Machine-learning estimates, not calculations

1. AuSn (0001) [P6$_3$/mmc] with a LaRu$_2$ (100) [Fd-3m] overlayer: estimated r2SCAN+rVV10 ideal work of separation 3.04 J m-2
2. Os(0001) on MoSi2(101) (molybdenum disilicide structure): estimated r2SCAN+rVV10 (remark: this method has passed no lab check, and failed one on pairs that react) ideal work of separation 4.75 J m-2
3. Pm-3m HoMg(100) on R-3m CuGaO2(01-12): estimated r2SCAN+rVV10 (remark: this method failed a lab check: work of separation) ideal work of separation 2.67 J m-2
4. Ba$_2$PbO$_4$ (001) [I4/mmm] with a Cu$_3$TaTe$_4$ (100) [P-43m] overlayer: estimated r2SCAN+rVV10 ideal work of separation 0.77 J m-2
5. CsHgF$_3$ (100) [Pm-3m] with an OsSb$_2$ (010) [Pnnm] overlayer: estimated r2SCAN+rVV10 ideal work of separation 1 J m-2
6. Y$_2$C (10-14) [R-3m] with a CoGa (110) [Pm-3m] overlayer: estimated r2SCAN+rVV10 ideal work of separation 2.36 J m-2
7. AlSb (110) [F-43m] with a TiSi (001) [Pnma] overlayer: estimated r2SCAN+rVV10 (remark: this method failed a lab check: work of separation) ideal work of separation 1.22 J m-2
8. Pm-3m NbRh3(100) on Pm-3m LuMg(100): estimated r2SCAN+rVV10 ideal work of separation 4.61 J m-2
9. P63/mmc Ta2GaC(0001) on Cmcm HfTe5(010): estimated r2SCAN+rVV10 ideal work of separation 1.93 J m-2
10. Ag$_2$SiS$_3$ (001) [P2$_1$/c] with a ZrN (100) [Fm-3m] overlayer: estimated r2SCAN+rVV10 (remark: this method failed a lab check: work of separation) ideal work of separation 1.08 J m-2
11. P21/c NdS2(100) on Pm-3m PbTiO3(110): estimated r2SCAN+rVV10 ideal work of separation 1.23 J m-2
12. PtTe (0001) [R-3m] with an Ag (110) [Fm-3m] overlayer: estimated r2SCAN+rVV10 ideal work of separation 1.16 J m-2